Surrogate-model predictions

Co2FeGa(111) deposited on Nb2AlC(0001) was studied in ML-predicted r2SCAN+rVV10, where its work of separation equals 5.23 J/m².
Within ML-predicted r2SCAN+rVV10, SrMg(100) deposited on Nb3B4(001) is found to have a work of separation of 2.54 J/m².
Within ML-predicted r2SCAN+rVV10, Mg(0001) deposited on V3S(110) is found to have a work of separation of 1.82 J/m².
Pm-3m LiTl(100) on Pm-3n Mo3Si(111) was studied in ML-predicted r2SCAN+rVV10, where its work of separation equals 2.34 J/m².